Estimated by a model fitted to DFT

When InGaO<sub>3</sub>(0001) covered by NbSe<sub>2</sub>(0001) is calculated with ML-predicted r²SCAN+rVV10 (remark: this method failed a lab check: work of separation), the work of separation is 0.29 J m-2.
When Pm-3m NbIr3(100) on P-3m1 HfSe2(0001) is calculated with ML-predicted r²SCAN+rVV10 (remark: this method failed a lab check: work of separation), the work of separation is 1.41 J m-2.
When InGaAs<sub>2</sub>(100) [zincblende (110)] covered by Mo<sub>2</sub>N(001) is calculated with ML-predicted r²SCAN+rVV10 (remark: this method failed a lab check: work of separation), the work of separation is 1.77 J m-2.
When Nb<sub>3</sub>Se<sub>4</sub>(11-20) covered by HfSiS(001) is calculated with ML-predicted r²SCAN+rVV10, the work of separation is 0.47 J m-2.
When Mg<sub>2</sub>Sn(111) covered by Co<sub>2</sub>MnSn(111) is calculated with ML-predicted r²SCAN+rVV10 (remark: this method failed a lab check: work of separation), the work of separation is 2.35 J m-2.
We ran ML-predicted r²SCAN+rVV10 on TbHg(110) covered by NbB<sub>2</sub>(0001) and found that its work of separation is 3.5 J m-2.
We ran ML-predicted r²SCAN+rVV10 on Cu<sub>2</sub>ZnSiS<sub>4</sub>(110) covered by Ag<sub>2</sub>SO<sub>4</sub>(001) and found that its work of separation is 0.76 J m-2.
We ran ML-predicted r²SCAN+rVV10 on HfTe<sub>2</sub>(0001) covered by LuRh<sub>2</sub>(100) and found that its work of separation is 1.39 J m-2.